Estimated by a model fitted to DFT

Q: What does ML-predicted r2SCAN+rVV10 give for P63/m Ti3Se4(11-20) on Pnma Co2Si(101)?
A: The interface separation energy is 2.23 J/m².

Q: What does ML-predicted r2SCAN+rVV10 give for P-3m1 Ta2C(01-11) on Fm-3m Cu(100)?
A: The interface separation energy is 3.46 J/m².

Q: What does ML-predicted r2SCAN+rVV10 give for Pmmn CuTe(001) on I41/amd Mo2N(100)?
A: The interface separation energy is 1.27 J/m².

Q: What does ML-predicted r2SCAN+rVV10 give for R3m NiS(11-20) on Im-3m Fe(110)?
A: The interface separation energy is 3.15 J/m².

Q: What does ML-predicted r2SCAN+rVV10 give for a Pt(111) [Fm-3m]/Ba$_4$Sb$_2$O(001) [I4/mmm] junction (remark: this method failed a lab check: work of separation)?
A: The interface separation energy is 1.78 J/m².

Task: estimate the ML-predicted r2SCAN+rVV10 result for a Sr$_2$Ge(001) [Pnma]/TlInSe$_2$(110) [I4/mcm] junction.
Answer: interface separation energy 1.17 J/m²

Q: What does ML-predicted r2SCAN+rVV10 give for a ZrIr$_3$(100) [Pm-3m]/AlInN$_2$(110) [Pmc2$_1$] [wurtzite (10-10)] junction (remark: this method failed a lab check: work of separation)?
A: The interface separation energy is 2.94 J/m².

Task: estimate the ML-predicted r2SCAN+rVV10 result for a Ru$_2$Si(001) [Pnma]/ScS(100) [Fm-3m] junction.
Answer: interface separation energy 2.2 J/m²

Q: What does ML-predicted r2SCAN+rVV10 give for a Mg$_2$SiO$_4$(101) [Pnma]/CuScO$_2$(11-20) [P6$_3$/mmc] junction?
A: The interface separation energy is 2.13 J/m².

Task: estimate the ML-predicted r2SCAN+rVV10 result for an YRh$_2$(111) [Fd-3m]/BiOBr(001) [P4/nmm] junction (remark: this method failed a lab check: work of separation).
Answer: interface separation energy 1.19 J/m²

Task: estimate the ML-predicted r2SCAN+rVV10 result for a CaSnO$_3$(10-14) [R-3]/BiInO$_3$(100) [Pna2$_1$] junction.
Answer: interface separation energy 1.88 J/m²

Q: What does ML-predicted r2SCAN+rVV10 give for P-6m2 LiPd(10-10) on Pnma PtSi(011)?
A: The interface separation energy is 2.98 J/m².

Q: What does ML-predicted r2SCAN+rVV10 give for a WSi$_2$(101) [I4/mmm]/PbF$_2$(111) [Fm-3m] junction (remark: this method failed a lab check: work of separation)?
A: The interface separation energy is 0.71 J/m².

Q: What does ML-predicted r2SCAN+rVV10 give for a MoO$_2$(10-1) [P2$_1$/c]/Pd$_4$Se(110) [P-42$_1$c] junction?
A: The interface separation energy is 1.55 J/m².

Task: estimate the ML-predicted r2SCAN+rVV10 result for Fe(110) in contact with rock salt-type VN(110) (remark: this method has passed no lab check, and failed one on pairs that react).
Answer: work of interfacial separation per unit area 4.24 J/m²

Task: estimate the ML-predicted r2SCAN+rVV10 result for Pt(001) in contact with Ti-terminated 211 MAX-type Ti$_2$GaC(0001) (remark: this method has passed no lab check, and failed one on pairs that react).
Answer: work of interfacial separation per unit area 6.73 J/m²